formula	symmetry	case	method	remark	result
Li2BaMo2O8	C2/c	-	ML-r2SCAN	-	electronic permittivity 3.0
orthorhombic Ag3PS4(010)/hexagonal MoSe2(0001) interface	-	-	ML-r²SCAN+rVV10 with HSE06 band edges	-	valence offset (film less substrate) -0.6 eV
Hg2AlSbCl4	Pbcn	-	ML-r²SCAN+rVV10	-	predicted band gap 1.9 eV
ZrO2–BiHf interface	-	-	ML-r2SCAN	a learned potential made the glass; this method failed a lab check	effective work function 3.7 eV
Ti2CCl2/monolayer WSSe (S side down) contact	-	-	ML-r²SCAN+rVV10	-	unrelaxed work of separation 0.3 J/m²
F-43m ZnSe(110) on Fm-3m GeTe(100)	-	-	ML-r²SCAN+rVV10 with HSE06 band edges	-	valence offset (film less substrate) -1.5 eV
Zn2OI	C2/c	-	ML-r²SCAN+rVV10	-	mean electron mass 0.4 electron masses
CeAuAs2 (112)	P4/nmm	-	an ML model of the study of adsorption in HSE06 (starting from r²SCAN's structures)	-	adsorption energy of CO by HSE06 -0.7 eV
amorphous Hf36Zn24Sn24In16 oxide	-	-	ML-r2SCAN	a learned potential made the glass	static dielectric constant 17
AgGaGeO4	I-4	-	ML-r2SCAN	-	hole mass 6 m_e
ZrO2–Fe3Ta interface	-	-	ML-r2SCAN	a learned potential made the glass; this method failed a lab check	effective work function 4.1 eV
BaGaAsS	R3m	(01-18) surface	ML-r²SCAN+rVV10	-	surface energy 0.5 J/m²
zinc tungsten aluminum oxide glass (Zn0.56W0.24Al0.2O1.58)	-	-	ML-r²SCAN+rVV10	a learned potential made the glass	formation energy -2.1 eV/atom
amorphous SiO2/HfO2 with an oxide layer of Nb, at 10.9×10¹⁴ cations/cm²	-	-	ML-r2SCAN	a learned potential made the glass; this method failed a lab check; the HfO2 is largely crystalline	threshold shift -0.24 V
FePd2Pt5 (100)	P4/mmm	-	ML-PBEsol	-	surface energy 2.2 J/m²
ScAl2 (21-30)	P6_3/mmc	-	ML-r2SCAN	-	work function 3.9 eV
Fr2MgH4	I4/mmm	-	ML-r2SCAN	-	mean electron mass 0.5 electron masses
IrAsTe	P2_13	F substituting for Te	ML-r²SCAN with HSE06 band edges	further charges may be stable	transition level above valence band (+1/0) 1.1 eV
MgCrO4	R-3c	(10-10) surface	an ML model of the study of adsorption in HSE06 (starting from r²SCAN's structures)	-	adsorption energy of NH3 by HSE06 -1.2 eV
Dy4Sc3BiSe12	P2/m	-	ML-HSE06	-	electronic permittivity 7.8
cubic ZnS(110)/orthorhombic RbO(011) interface	-	-	ML-r²SCAN+rVV10 with HSE06 band edges	-	valence offset (film less substrate) -2.6 eV
AsSeF	P2_1/m	As-on-Se antisite defect	ML-r²SCAN+rVV10 with HSE06 band edges	further charges may be stable	transition level above valence band (0/-1) 1.4 eV
lanthanum zirconate	C2/m	Cl substituting for O	ML-HSE06	further charges may be stable	transition level above valence band (0/-1) 5.2 eV
MgPd on 4H-SiC(000-1)	-	-	ML-r2SCAN	-	interface energy 1.8 J/m²